According to ML-HSEsol, LiIn26As26I in F-43m has a net magnetic moment of 0.000 μB per atom. At the ML-r²SCAN+rVV10 level, InSi3As in Pmn2_1 shows a net magnetic moment of 0.000 μB per atom. At the ML-r²SCAN level, TlAg23Te8F8 in P1 shows a net magnetic moment of 0.000 μB per atom. At the ML-r²SCAN+rVV10 level, FeBi2S4 in Fd-3m shows a net magnetic moment of 0.000 μB per atom.